Calculated results with some random noise added

## zinc-blende indium phosphide (space group F$\bar{4}$3m, #216), H$_{\mathrm{i}}$-S$_{\mathrm{P}}$ complex
approximate DFT-HSE06 results
E$_{bind}$ (neutral defects, positive = bound): 0.71 eV

## monoclinic hafnium oxide, Cu$_{\mathrm{i}}$-C$_{\mathrm{O}}$ complex
approximate DFT-HSE06 results
remark: C_O–Cu_i(+5) may not be converged; the host may rearrange around C_O–Cu_i(+4); a level of C_O–Cu_i may be missing
(5+/4+) CTL above the VBM: 2.16 eV

## CaF2 (space group Fm-3m), Sb migration by the interstitial mechanism, fluorite-type, charge -1
approximate DFT-r2SCAN results
remark: The lowest form's or the saddle's largest moves, in the smaller cell and then in HSE06, add up to over 0.8 Å, so HSE06's value is less sure
migration barrier for 3D percolation: 0.31 eV

## CuAu-type In$_{0.5}$Ga$_{0.5}$As, S$_{\mathrm{As}}$-S$_{\mathrm{As}}$ complex, ordered alloy phase
approximate DFT-HSE06 results
E$_{bind}$ (neutral defects, positive = bound): -0.2 eV

## HfZrO4 (space group Pc), F on O's site next to La on Zr's site, an ordered alloy
approximate DFT-HSE06 results
remark: F_O–La_Zr(-2) has rearranged away from the named sites; the host may rearrange around F_O–La_Zr(-2)
(0/2-) CTL above the VBM: 5.04 eV

## β-gallium oxide (space group C2/m, #12), Zn$_{\mathrm{Ga}}$-Zn$_{\mathrm{Ga}}$ complex
approximate DFT-HSE06 results
(1-/2-) CTL below the CBM: 2.02 eV

## cubic scandium oxide, Si$_{\mathrm{Sc}}$-Mg$_{\mathrm{Sc}}$ complex
approximate DFT-HSE06 results
E$_{bind}$ (Mg$_{\mathrm{Sc}}^{0}$ + Si$_{\mathrm{Sc}}^{1+}$ ⇌ (Mg$_{\mathrm{Sc}}$-Si$_{\mathrm{Sc}}$)$^{1+}$, positive = bound): 0.72 eV

## alpha-quartz SiO2 (space group P3221), C on Si's site next to C on Si's site
approximate DFT-HSE06 results
remark: C_Si–C_Si(0) may not be converged
(1+/0) CTL above the VBM: 2.05 eV